Within ML-r²SCAN, quasi-harmonic to first order, Fe₉Si (space group Amm2, orthorhombic) is found to have a mean linear thermal expansion at 300 K by r2SCAN of 11.8 10⁻⁶/K. Li₂MgSnS₄ (space group Pc, monoclinic) was studied in ML-DFT-HSE06, where its electronic permittivity equals 4.07. Within ML-DFT-r2SCAN, NaAsSeS (space group Pm) is found to have a mean electron effective mass of 0.260 m_e. Within ML-DFT-r2SCAN, TiV₆W (space group Amm2, orthorhombic) is found to have a mean linear thermal expansion at 300 K of 7.7 ppm/K. the Ru₃Ag–a-SiO₂ interface was studied in ML-DFT-r2SCAN (remark: a learned potential made the glass), where its unrelaxed work of separation equals 0.43 J/m². The (10-14) surface of W7Mo (space group R-3m) was studied in ML-DFT-PBEsol, where its surface energy equals 3.74 J/m2. Within ML-r²SCAN+D3, amorphous Ge41As14Sb5S33Te7 (remark: a learned potential made the glass) is found to have a formation energy of -0.06 eV/atom. The (110) surface of ThNiSb (space group F-43m) (from the bulk band edges) was studied in ML-DFT-HSE06, where its ionization energy equals 3.72 eV. Within ML-DFT-r2SCAN, CeRhAl₃ (space group I4mm, tetragonal) is found to have a plasma frequency of 3.13 eV. Within ML-r²SCAN+rVV10 with HSE06 band edges, a vacancy on the In sublattice (VIn) in InGa₂Sb₃ (space group Cc, monoclinic) (remark: further charges may be stable) is found to have a transition level above valence band (0/-1) of 0.02 eV. Within ML-DFT-r2SCAN, a solid solution of ruthenium in gold at a temperature of 700 K is found to have a free energy of segregation to grain boundaries of -0.10 eV. Within ML-DFT-HSE06, As vacancy in MoGa26As27 (space group F-43m) (remark: further charges may be stable) is found to have a transition level above valence band (0/-1) of 0.63 eV. Ti6WZn5 (space group C2/m) was studied in ML-DFT-r2SCAN, where its formation energy equals -0.18 eV/atom. Within ML-DFT-r2SCAN, NbGa₃FeNi₁₄B (space group R3m, rhombohedral) is found to have a formation energy of -0.25 eV/atom. Within ML-evGW0, Cs₂ReClF₅ (space group I4mm, tetragonal) is found to have a predicted band gap of 6.31 eV. Pd₉Al₂ (space group Pnma, orthorhombic) was studied in ML-DFT-r2SCAN (remark: without LO-TO splitting), where its highest zone-center phonon frequency equals 308 cm-1.